Predictions of a model fitted to DFT:

ML-r2SCAN+U run on Co3MgNiO8 [No. 166], at 300 K finished: κ_lat (grain size 100 nm) = 12 W/(m·K)
ML-r2SCAN+rVV10 run on CdInSbS [R3m], at 300 K finished: κ_lat (grain size 100 nm) = 3.4 W/(m·K)
ML-r²SCAN run on MgO6RuS [No. 15], at 300 K finished: κ_lat (grain size 100 nm) = 6 W/(m·K)
ML-r²SCAN run on CaO6SnTi2 [No. 25], at 300 K finished: κ_lat (grain size 100 nm) = 2.9 W/(m·K)
ML-r2SCAN+rVV10 run on Bi8MgO6Te7 [No. 4], at 300 K finished: κ_lat (grain size 100 nm) = 0.6 W/(m·K)
ML-r2SCAN+rVV10 run on KCuHg3Ge2Se8 [Cmce], at 300 K finished: κ_lat (grain size 100 nm) = 0.34 W/(m·K)
ML-r2SCAN+rVV10 run on Ag2CdGeSSr4Te9 [No. 8], at 300 K finished: κ_lat (grain size 100 nm) = 0.41 W/(m·K)
ML-r²SCAN run on Ba2O6TiW [No. 225], at 300 K finished: κ_lat (grain size 100 nm) = 6 W/(m·K)
ML-r2SCAN+rVV10 run on BeS4Zn3 [No. 121], at 300 K finished: κ_lat (grain size 100 nm) = 7 W/(m·K)
ML-r2SCAN+U run on S20Si3Sn2Sr10 [No. 62], at 300 K finished: κ_lat (grain size 100 nm) = 0.7 W/(m·K)
ML-r²SCAN run on O12RaSb5 [No. 14], at 300 K finished: κ_lat (grain size 100 nm) = 1.8 W/(m·K)
ML-r²SCAN run on O8Ti3Zn2 [No. 12], at 300 K finished: κ_lat (grain size 100 nm) = 3.0 W/(m·K)
ML-r2SCAN+rVV10 run on As2O6Pb [No. 12], at 300 K finished: κ_lat (grain size 100 nm) = 6 W/(m·K)
ML-r2SCAN+rVV10 run on GeSbTe3 [No. 148], at 300 K finished: κ_lat (grain size 100 nm) = 1.2 W/(m·K)
ML-r²SCAN run on Cu3MgScSe4 [No. 215], at 300 K finished: κ_lat (grain size 100 nm) = 1.4 W/(m·K)
ML-r²SCAN run on H7LaMg2 [No. 92], at 300 K finished: κ_lat (grain size 100 nm) = 3.5 W/(m·K)
ML-r²SCAN run on ClO4TeTm [No. 2], at 300 K finished: κ_lat (grain size 100 nm) = 1.8 W/(m·K)
ML-r²SCAN run on Ba2PdRuS6 [No. 25], at 300 K finished: κ_lat (grain size 100 nm) = 1.5 W/(m·K)
ML-r2SCAN+U run on CuNiMnO4 [P4122], at 300 K finished: κ_lat (grain size 100 nm) = 2.9 W/(m·K)
ML-r²SCAN run on Cd2MgS3 [Pnma], at 300 K finished: κ_lat (grain size 100 nm) = 2.2 W/(m·K)
ML-r²SCAN run on Rb2LiSbF6 [Fm-3m], at 300 K finished: κ_lat (grain size 100 nm) = 1.0 W/(m·K)
ML-r²SCAN run on MgNbRhZn [No. 216], at 300 K finished: κ_lat (grain size 100 nm) = 7 W/(m·K)
ML-r2SCAN+U run on Ba2MnO6W [No. 14], at 300 K finished: κ_lat (grain size 100 nm) = 2.1 W/(m·K)
ML-r²SCAN run on SbF2 [Pbca], at 300 K finished: κ_lat (grain size 100 nm) = 1.0 W/(m·K)
ML-r2SCAN+rVV10 run on Ga4N3P [No. 121], at 300 K finished: κ_lat (grain size 100 nm) = 28 W/(m·K)
ML-r²SCAN run on Ba2ClGa2GdO6 [No. 11], at 300 K finished: κ_lat (grain size 100 nm) = 1.4 W/(m·K)
ML-r2SCAN+rVV10 run on Bi3LuSe6 [No. 160], at 300 K finished: κ_lat (grain size 100 nm) = 1.2 W/(m·K)
ML-r²SCAN run on LiSi2P3 [Imm2], at 300 K finished: κ_lat (grain size 100 nm) = 14 W/(m·K)
ML-r²SCAN run on GaO3Y [No. 62], at 300 K finished: κ_lat (grain size 100 nm) = 5 W/(m·K)
ML-r²SCAN run on SeTe3Zn4 [No. 160], at 300 K finished: κ_lat (grain size 100 nm) = 5 W/(m·K)
ML-r²SCAN run on Ce2F2OSe [No. 166], at 300 K finished: κ_lat (grain size 100 nm) = 2.3 W/(m·K)
ML-r2SCAN+U run on FeMoO4 [No. 15], at 300 K finished: κ_lat (grain size 100 nm) = 3.5 W/(m·K)